| formula | symmetry | case | method | remark | result |
|---|---|---|---|---|---|
| bilayer LiOH | - | - | ML-r2SCAN+rVV10 | this method failed a lab check | work of separation 0.307 J m-2 |
| hexagonal LiBaAs | P-6m2 | Hf substitutional on As, growth conditions giving the lowest defect formation energy | ML-r2SCAN+rVV10 with HSE06 band edges | further charges may be stable | ΔHf (EF = E_VBM + Eg/2) 2.33 eV |
| amorphous 70.1SiO2·29.9Sc2O3 | - | - | ML-r²SCAN | a learned potential made the glass | formation energy per atom -3.24 eV/atom |
| monoclinic K2CrBiSe4 | P2/m | - | ML-r2SCAN+rVV10 | - | electron band mass 0.92 m_e |
| Sc6Ni5Ru | Cmmm | (010) surface | ML-r²SCAN | - | work function 3.68 eV |
| amorphous 66.3Al2O3·23.1Y2O3·7.7SiO2·2.9P2O5 | - | - | ML-r2SCAN+rVV10 | a learned potential made the glass | formation energy per atom -3.36 eV/atom |
| tetragonal Al2GeTe | I-42d | Se substitutional on Te | an ML model of the study of a defect (r2SCAN, against HSE06's band edges) | further charges may be stable | ΔHf of the defect at EF = E_VBM + Eg/2 in its most favorable growth limit 0.27 eV |
| BiCa gate on a-HfSiO4 | - | - | ML-r²SCAN | a learned potential made the glass | unrelaxed work of adhesion 1.53 J m-2 |
| amorphous Ti82Si18 oxide | - | - | ML-r²SCAN | a learned potential made the glass | formation energy per atom -2.82 eV/atom |
| hexagonal cobalt | P63/mmc | Ga at infinite dilution | ML-r²SCAN | - | solution energy relative to the elemental solute -0.43 eV |
| Rh4Ga3Sn | P4/mmm | (001) surface | ML-RPBE | - | ΔE_CO* (RPBE) -0.20 eV |
| SiGe (Ge content 59.375%)/Ge interface (substrate: Si0.0625Ge0.9375(110)) | - | - | ML-HSE06 + SOC | this method failed a lab check | conduction band offset Ec(Ge) − Ec(Si0.40625Ge0.59375) 0.07 eV |
| InAlP (In content 50%)/Al0.25Ga0.75As0.5Sb0.5 interface (substrate: GaAs(001)) | - | - | ML-HSE06 + SOC | this method failed a lab check | conduction band offset Ec(Al0.25Ga0.75As0.5Sb0.5) − Ec(In0.5Al0.5P) 0.20 eV |
| Cu5Sb3As2Se10 | C2 | Se on Sb's site, in the growth that favours it most | ML-r2SCAN with HSE06 band edges | further charges may be stable | ΔHf (EF = E_VBM + Eg/2) 1.04 eV |
| rhombohedral CsTl2InCl6 | R-3 | - | ML-optB86b-vdW | - | predicted bandgap energy 3.52 eV |
| K2Tl2Sb2I | Pmma | - | ML-r2SCAN+rVV10 | - | shear modulus G 9.9 GPa |